Estimates for ideal, clean interfaces

ML-estimated r2SCAN+rVV10 run on Im-3m Fe(110) on P63/mmc C(0001) finished: work of separation = 0.81 J/m²
ML-estimated r2SCAN+rVV10 run on cubic YSe (100) on orthorhombic SrZrO3 (010) (remark: this method failed a lab check: work of separation) finished: work of separation = 1.39 J/m²
ML-estimated r2SCAN+rVV10 run on orthorhombic V6Si5 (110) on hexagonal Tb (10-10) finished: work of separation = 3.52 J/m²
ML-estimated r2SCAN+rVV10 run on hexagonal Re (10-11) on hexagonal Ta2AlC (0001) finished: work of separation = 6.4 J/m²